{"compound": "SrNbO₂(AsO₄)", "space_group": "No. 14", "method": "ML-r2SCAN", "electron effective mass [m_e]": 4}
{"compound": "Sr2Ca3O5", "space_group": "Immm", "method": "ML-r2SCAN", "electron effective mass [m_e]": 0.6}
{"compound": "Ca2SiMo8O28", "space_group": "P21/c", "method": "ML-r2SCAN", "electron effective mass [m_e]": 4}
{"compound": "AgInCr₄S₈", "space_group": "No. 216", "method": "ML-r2SCAN", "electron effective mass [m_e]": 0.3}
{"compound": "Sr4Np2Ta2GeO14", "space_group": "C2/m", "method": "ML-r2SCAN", "electron effective mass [m_e]": 1.4}
{"compound": "monoclinic gadolinium tungstate", "method": "ML-r2SCAN", "electron effective mass [m_e]": 4}
{"compound": "Cs₃Hg₂F₇", "space_group": "No. 139", "method": "ML-r2SCAN", "electron effective mass [m_e]": 0.6}
{"compound": "scandium sesquitelluride (Sc₂Te₃)", "space_group": "No. 62", "method": "ML-r2SCAN+rVV10", "electron effective mass [m_e]": 0.7}
{"compound": "Cs₂GeF₄", "space_group": "No. 11", "method": "ML-r2SCAN+rVV10", "electron effective mass [m_e]": 1.6}
{"compound": "Tl2Mn(TaO4)2·6H2O", "space_group": "P21/c", "method": "ML-r2SCAN+U", "electron effective mass [m_e]": 1.7}
{"compound": "AlVF₃", "space_group": "No. 12", "method": "ML-r2SCAN+U+rVV10", "electron effective mass [m_e]": 0.9}
{"compound": "La(OH)Se", "space_group": "P21/c", "method": "ML-r2SCAN", "electron effective mass [m_e]": 1.8}
{"compound": "CaIn₂Te₄", "space_group": "No. 97", "method": "ML-r2SCAN+rVV10", "electron effective mass [m_e]": 0.25}
{"compound": "Rb3TaNb2I18", "space_group": "Aea2", "method": "ML-r2SCAN+rVV10", "electron effective mass [m_e]": 1.9}
{"compound": "Al4Si3O12", "space_group": "C2/c", "method": "ML-r2SCAN", "electron effective mass [m_e]": 0.5}
{"compound": "Cs₂PtS₂", "space_group": "No. 71", "method": "ML-r2SCAN+rVV10", "electron effective mass [m_e]": 1.0}
{"compound": "N10H12S4", "space_group": "P-1", "method": "ML-r2SCAN+rVV10", "electron effective mass [m_e]": 2.7}
{"compound": "TlAgMg₂S₄", "space_group": "No. 121", "method": "ML-r2SCAN", "electron effective mass [m_e]": 0.26}
{"compound": "Sn₁₈H₁₂Lu₂O₁₄", "space_group": "No. 2", "method": "ML-r2SCAN+rVV10", "electron effective mass [m_e]": 0.7}
{"compound": "Na₆Li₉Si₁₀Ni₁₀Se₄₀", "space_group": "No. 2", "method": "ML-r2SCAN+U", "electron effective mass [m_e]": 5}
{"compound": "AuInSe2", "space_group": "R-3m", "method": "ML-r2SCAN", "electron effective mass [m_e]": 0.23}
{"compound": "CsNa₂AlS₃", "space_group": "No. 59", "method": "ML-r2SCAN+rVV10", "electron effective mass [m_e]": 0.4}
{"compound": "Na₂LiPa₆Au₃O₂₄", "space_group": "No. 65", "method": "ML-r2SCAN", "electron effective mass [m_e]": 3}
{"compound": "Zn₄Ga₇As₄P₃S₄", "space_group": "No. 156", "method": "ML-r2SCAN+rVV10", "electron effective mass [m_e]": 0.17}